Estimates from a network trained on simulations for materials that may not exist (not simulated directly).

HfSn2 in P6222
functional: ML-r2SCAN
imaginary dielectric function ε2 (interband only) at 1.5 eV: 28.4

Ca2Ce3Sn9Pt in P1
functional: ML-r2SCAN
volume: 27.9 Å³/atom

Zr6Al3Fe9P2Rh in P-62m
functional: ML-r2SCAN
average interband dielectric loss factor ε″ over the 800–2500 nm band: 42.1

SrLi8Ca7As7N in P-1
functional: ML-r2SCAN and r2SCAN+rVV10
reflectance R (hν < Eg): 0.220